Estimated by a model fitted to DFT

Compound; Space group; System; Method; Remark; Result
monoclinic ZrO2; P21/c; Ba_Zr-W_Zr complex; surrogate HSE06; shallow levels aren't counted; energy of the 0/-1 transition above the valence band top 3.44 eV
polar orthorhombic HfO2; Pca21; extra, interstitial nickel atom beside an extra, interstitial lithium atom; ML-predicted HSE06; shallow levels aren't counted; transition level below conduction band (+3/+2) 3.8 eV
hexagonal BN; -; single B vacancy adjacent to Mg substituting for B; ML-estimated HSE06; -; binding energy, neutral complex from neutral partners 3.91 eV
alpha-Al2O3; R-3c; Ni_i defect and a single Zn atom replacing Al side by side; ML-predicted HSE06; shallow levels aren't counted; transition level for -1/-2 relative to the VBM 8.08 eV
bixbyite In2O3; -; gallium at an indium site next to an extra, interstitial sodium atom; estimated HSE06; -; binding energy of the pair in charge state +1 0.23 eV
alpha-quartz SiO2; P3221; Cu on Si's site next to interstitial H; surrogate HSE06; shallow levels aren't counted; +1/0 level relative to the VBM 0.54 eV
zinc-blende GaSb; -; substitutional Ge on the Ga site paired with Li at a site normally held by Ga at nearest-neighbour distance; estimated HSE06; -; fixed-charge binding energy (q = -1) 0.44 eV
InGaZnO4; P2/m; Hf on In's site next to Na on Zn's site, an ordered alloy; ML-HSE06; -; Fermi-level-dependent binding energy at mid-gap 0.44 eV
w-AlN; -; Sn atom occupying an Al site paired with an extra, interstitial H atom; ML-predicted HSE06; shallow levels aren't counted; charge transition level (0/-2) below the conduction band minimum 0.49 eV
bulk 2H-WS2; -; nearest-neighbor pair of a missing W atom and Re replacing a W atom; ML-estimated HSE06; -; fixed-charge binding energy (q = -1) 1.18 eV
4H-SiC; -; nearest-neighbor pair of P at a Si site and Ga in place of one C atom; ML-estimated HSE06; shallow levels aren't counted; ε(+2/+1) above the valence band maximum 0.09 eV
C; Fd-3m; vanadium (V, which isn't a vacancy) on C's site next to interstitial Cl; ML-HSE06; -; binding energy (positive if they attract) (between neutral defects) 2.38 eV